These calculated values have been blurred a little, so none is exact

1. β-Ga2O3 (C2/m), Al on Ga's site next to N on O's site: approximate HSE06 depth of the +1/0 level below the CBM 3.27 eV
2. wurtzite ZnO, nearest-neighbour pair of In on the Zn sublattice and the Ga_Zn substitutional defect: approximate HSE06 binding energy in the neutral charge state -0.45 eV